Compound  Functional  Remark  Result
InxAl1−xP (x = 0.25)/In0.1875Al0.1875Ga0.625As interface on GaAs(001)  ML-HSE06 with spin–orbit coupling  this method failed a lab check  band offset VBM(In0.25Al0.75P) − VBM(In0.1875Al0.1875Ga0.625As) -0.80 eV
Hg0.125Mg0.875Se0.25Te0.75/GaSb interface on GaSb(001)  ML-HSE06 with spin–orbit coupling  this method failed a lab check  band offset VBM(Hg0.125Mg0.875Se0.25Te0.75) − VBM(GaSb) -1.28 eV
InAs/In0.875Al0.125As0.8125Sb0.1875 interface on InP(110)  ML-HSE06 with spin–orbit coupling  this method failed a lab check  band offset VBM(InAs) − VBM(In0.875Al0.125As0.8125Sb0.1875) -0.17 eV
MgS0.625Se0.25Te0.125/Hg0.25Mg0.75S0.875Te0.125 interface on GaAs(001)  ML-HSE06 with spin–orbit coupling  this method failed a lab check  band offset VBM(MgS0.625Se0.25Te0.125) − VBM(Hg0.25Mg0.75S0.875Te0.125) -0.02 eV
InxAl1−xP (x = 0.375)/Al0.625Ga0.375As0.875P0.125 interface on GaAs(001)  ML-HSE06 with spin–orbit coupling  this method failed a lab check  band offset VBM(In0.375Al0.625P) − VBM(Al0.625Ga0.375As0.875P0.125) -0.42 eV
Zn0.75Cd0.25S0.8125Te0.1875/GaAs on GaP(001)  ML-HSE06 with spin–orbit coupling  this method failed a lab check  band offset VBM(Zn0.75Cd0.25S0.8125Te0.1875) − VBM(GaAs) -0.90 eV
AlAs1−xSbx (x = 0.1875)/MgSe interface on GaAs0.75Sb0.25(001)  ML-HSE06 with spin–orbit coupling  this method failed a lab check  band offset VBM(AlAs0.8125Sb0.1875) − VBM(MgSe) 1.83 eV
AlAs1−xPx (x = 0.1875)/AlP interface on GaAs(001)  ML-HSE06 with spin–orbit coupling  this method failed a lab check  band offset VBM(AlAs0.8125P0.1875) − VBM(AlP) 0.28 eV
InAs1−xPx (x = 0.5)/In0.4375Al0.0625Ga0.5As0.875Sb0.125 interface on InP(001)  ML-HSE06 with spin–orbit coupling  this method failed a lab check  band offset VBM(InAs0.5P0.5) − VBM(In0.4375Al0.0625Ga0.5As0.875Sb0.125) -0.25 eV
In0.625Al0.0625Ga0.3125As/Al0.75Ga0.25As0.8125Sb0.1875 interface on Ge(110)  ML-HSE06 with spin–orbit coupling  this method failed a lab check  band offset VBM(In0.625Al0.0625Ga0.3125As) − VBM(Al0.75Ga0.25As0.8125Sb0.1875) 0.28 eV
Zn0.375Mg0.625S0.1875Te0.8125/In0.625Al0.1875Ga0.1875As0.5Sb0.5 interface on Hg0.625Mg0.375Se(001)  ML-HSE06 with spin–orbit coupling  this method failed a lab check  band offset VBM(Zn0.375Mg0.625S0.1875Te0.8125) − VBM(In0.625Al0.1875Ga0.1875As0.5Sb0.5) -0.92 eV
Al0.375Ga0.625As0.625P0.375/AlAs1−xPx (x = 0.1875) interface on AlP0.8125Sb0.1875(001)  ML-HSE06 with spin–orbit coupling  this method failed a lab check  band offset VBM(Al0.375Ga0.625As0.625P0.375) − VBM(AlAs0.8125P0.1875) 0.27 eV
InxGa1−xSb (x = 0.4375)/AlxGa1−xSb (x = 0.9375) interface on In0.25Al0.75Sb(001)  ML-HSE06 with spin–orbit coupling  this method failed a lab check  band offset VBM(In0.4375Ga0.5625Sb) − VBM(Al0.9375Ga0.0625Sb) 0.41 eV
InxGa1−xAs (x = 0.9375)/In0.625Al0.375As0.8125Sb0.1875 interface on GaSb(001)  ML-HSE06 with spin–orbit coupling  this method failed a lab check  band offset VBM(In0.9375Ga0.0625As) − VBM(In0.625Al0.375As0.8125Sb0.1875) -0.03 eV
In0.125Ga0.875As0.125Sb0.875/In0.9375Ga0.0625As on GaAs0.0625Sb0.9375(001)  ML-HSE06 with spin–orbit coupling  this method failed a lab check  band offset VBM(In0.125Ga0.875As0.125Sb0.875) − VBM(In0.9375Ga0.0625As) 0.55 eV
GaAs0.125P0.625Sb0.25/GaP1−xSbx (x = 0.4375) interface on AlAs0.1875P0.8125(001)  ML-HSE06 with spin–orbit coupling  this method failed a lab check  band offset VBM(GaAs0.125P0.625Sb0.25) − VBM(GaP0.5625Sb0.4375) -0.26 eV
AlxGa1−xSb (x = 0.0625)/InxGa1−xSb (x = 0.3125) interface on InAs(001)  ML-HSE06 with spin–orbit coupling  this method failed a lab check  band offset VBM(Al0.0625Ga0.9375Sb) − VBM(In0.3125Ga0.6875Sb) -0.15 eV
Ge1−xSnx (x = 0.125)/Ge1−xSnx (x = 0.03125) interface on Si(001)  ML-HSE06 with spin–orbit coupling  this method failed a lab check  band offset VBM(Ge0.875Sn0.125) − VBM(Ge0.96875Sn0.03125) 0.19 eV
In0.6875Al0.3125As0.375Sb0.625/InAs on GaAs(001)  ML-HSE06 with spin–orbit coupling  this method failed a lab check  band offset VBM(In0.6875Al0.3125As0.375Sb0.625) − VBM(InAs) 0.58 eV
Si1−xGex (x = 0.09375)/HgxMg1−xS (x = 0.25) interface on Ge(110)  ML-HSE06 with spin–orbit coupling  this method failed a lab check  band offset VBM(Si0.90625Ge0.09375) − VBM(Hg0.25Mg0.75S) 1.78 eV
InxAl1−xP (x = 0.0625)/AlAs interface on GaAs(110)  ML-HSE06 with spin–orbit coupling  this method failed a lab check  band offset VBM(In0.0625Al0.9375P) − VBM(AlAs) -0.34 eV
Al0.9375Ga0.0625As0.75P0.25/GaAs0.125P0.875 on GaAs(001)  ML-HSE06 with spin–orbit coupling  this method failed a lab check  band offset VBM(Al0.9375Ga0.0625As0.75P0.25) − VBM(GaAs0.125P0.875) -0.39 eV
HgxCd1−xTe (x = 0.25)/InxAl1−xSb (x = 0.5) interface on CdTe(001)  ML-HSE06 with spin–orbit coupling  this method failed a lab check  band offset VBM(Hg0.25Cd0.75Te) − VBM(In0.5Al0.5Sb) -0.36 eV
InxGa1−xAs (x = 0.3125)/In0.0625Ga0.9375P0.6875Sb0.3125 interface on InAs(001)  ML-HSE06 with spin–orbit coupling  this method failed a lab check  band offset VBM(In0.3125Ga0.6875As) − VBM(In0.0625Ga0.9375P0.6875Sb0.3125) -0.15 eV
GaAs1−xSbx (x = 0.1875)/CdS interface on GaAs(001)  ML-HSE06 with spin–orbit coupling  this method failed a lab check  band offset VBM(GaAs0.8125Sb0.1875) − VBM(CdS) 1.62 eV
In0.125Al0.375Ga0.5N/AlxGa1−xN (x = 0.5625) interface on GaN(0001)  ML-HSE06 with spin–orbit coupling  this method failed a lab check  band offset VBM(In0.125Al0.375Ga0.5N) − VBM(Al0.5625Ga0.4375N) 0.24 eV
InAs1−xPx (x = 0.9375)/GaAs1−xSbx (x = 0.5) interface on AlAs0.75Sb0.25(001)  ML-HSE06 with spin–orbit coupling  this method failed a lab check  band offset VBM(InAs0.0625P0.9375) − VBM(GaAs0.5Sb0.5) -0.79 eV
In0.25Al0.75As0.625Sb0.375/ZnS1−xTex (x = 0.75) interface on AlAs0.25Sb0.75(001)  ML-HSE06 with spin–orbit coupling  this method failed a lab check  band offset VBM(In0.25Al0.75As0.625Sb0.375) − VBM(ZnS0.25Te0.75) 0.25 eV
Zn0.375Cd0.625S0.0625Se0.9375/ZnSe on AlAs0.25Sb0.75(001)  ML-HSE06 with spin–orbit coupling  this method failed a lab check  band offset VBM(Zn0.375Cd0.625S0.0625Se0.9375) − VBM(ZnSe) -0.22 eV
In0.9375Ga0.0625P/Al0.3125Ga0.6875As0.625Sb0.375 on InAs0.9375Sb0.0625(110)  ML-HSE06 with spin–orbit coupling  this method failed a lab check  band offset VBM(In0.9375Ga0.0625P) − VBM(Al0.3125Ga0.6875As0.625Sb0.375) -0.55 eV
AlAs1−xPx (x = 0.125)/Si1−xGex (x = 0.59375) interface on GaAs(110)  ML-HSE06 with spin–orbit coupling  this method failed a lab check  band offset VBM(AlAs0.875P0.125) − VBM(Si0.40625Ge0.59375) -0.99 eV
In0.25Ga0.75P0.3125Sb0.6875/GaAs1−xSbx (x = 0.8125) interface on InP(110)  ML-HSE06 with spin–orbit coupling  this method failed a lab check  band offset VBM(In0.25Ga0.75P0.3125Sb0.6875) − VBM(GaAs0.1875Sb0.8125) -0.14 eV